BaNi2 intermetallic [P2_1/m], (001) facet
functional: ML-r2SCAN meta-GGA
r²SCAN adsorption energy of NH3: -0.59 eV

AuPSe4 (01-1) [P-1], from the bulk band edges
functional: ML-HSE06 hybrid DFT
ionization potential (IP): 5.89 eV

a-Si17.9Ti10Y6.5O65.6
functional: ML-r2SCAN meta-GGA
remark: a learned potential made the glass
predicted gap with tail states: 3.31 eV

a-Si19.8Sc11.5Al4.7O64
functional: ML-r2SCAN meta-GGA
remark: a learned potential made the glass
formation energy E_f: -3.16 eV per atom

sodium barium chloride Na2BaCl4 [I422]
functional: ML-PBE0
ΔHf: -2.29 eV per atom

a-Al18.3Mg12.6Zr9.7O59.4
functional: ML-r2SCAN meta-GGA
remark: a learned potential made the glass
zero-frequency dielectric constant: 12.6

double perovskite Ca2FeTaO6 (011)
functional: an ML model of the study of adsorption in HSE06 (starting from r2SCAN's structures)
E_ads of H2O (HSE06): -0.90 eV

a-Si33.7Al4.2O39.1N23
functional: ML-r2SCAN meta-GGA
remark: a learned potential made the glass
predicted gap with tail states: 3.78 eV

Ti6V9Pt10 [P4/mbm]
functional: ML-HSE06 hybrid DFT
predicted VBM–CBM gap: 0.00 eV

MgB2O4 [I422]
functional: ML-HSE06 hybrid DFT
predicted VBM–CBM gap: 7.17 eV

ordered Ba5CdSnSb0.5As3P1.5 [P-1]
functional: ML-HSE06 hybrid DFT
predicted VBM–CBM gap: 1.10 eV

P-6m2 MoC(10-10) on F-43m GaN(110)
functional: ML-r2SCAN+rVV10 with HSE06 band edges
remark: this method failed a lab check
n-type barrier height: 0.56 eV

CoAl(110) on top of B-terminated AlB2(0001)
functional: ML-r2SCAN+rVV10
remark: this method failed a lab check
interface separation energy: 3.76 J/m²

Li25BaBi9 intermetallic [P6_3/mcm]
functional: ML-r2SCAN+rVV10
ΔHf: -0.65 eV per atom

potassium cesium iodide K5Cs4I9 [I4/mmm], H interstitial
functional: an ML model of the study of a defect (r2SCAN+rVV10, against HSE06's band edges, with one trapped carrier's self-interaction removed)
remark: further charges may be stable
defect formation energy for a midgap Fermi level, minimized over the allowed atomic chemical potentials: 2.27 eV

cubic ThO2(110)/tetragonal BaMoO4(101)
functional: ML-r2SCAN+rVV10 with HSE06 band edges
VBM of ThO2 relative to BaMoO4: 1.18 eV

cubic Cu(100) contact to tetragonal Cu2CdSnS4(001)
functional: ML-r2SCAN+rVV10 with HSE06 band edges
remark: this method failed a lab check
n-type barrier height: 0.16 eV

magnesium phosphide MgP4 [P4_12_12], temperature: 300
functional: ML-r2SCAN+rVV10
average LTC at 300 K excluding isotope scattering, from r2SCAN Boltzmann transport calculations: 5.6 W/mK

In0.375Al0.625Sb0.125P0.875/AlAs heterojunction, pseudomorphic on Al0.9375Ga0.0625As0.3125P0.6875(001)
functional: ML-HSE06 + spin-orbit coupling
remark: this method failed a lab check
VBM of In0.375Al0.625Sb0.125P0.875 relative to AlAs: 0.12 eV

Cr in Ni at 400 K
functional: ML-r2SCAN meta-GGA
segregation free energy at grain boundaries (ΔF_seg): -0.20 eV

amorphous As11S8Te81
functional: an ML model of a learned potential
mass density ρm: 5.56 g/cm3

AsSe2 (131) [C2/m]
functional: ML-r2SCAN+rVV10
surface energy per unit area: 0.26 J/m²

ordered In0.75Al0.25As [P-43m], Si atom occupying an In lattice site
functional: ML-r2SCAN+rVV10 with HSE06 band edges
remark: further charges may be stable
trap level Et − Ev (0/1+): 1.05 eV

β-AlIn0.5Ga0.5O3/β-Al0.5Ga1.5O3 heterojunction, pseudomorphic on β-Al0.5Ga1.5O3(001)
functional: an ML model of a dielectric-dependent hybrid + spin-orbit coupling
remark: this method failed a lab check
VBM of β-AlIn0.5Ga0.5O3 relative to β-Al0.5Ga1.5O3: 0.10 eV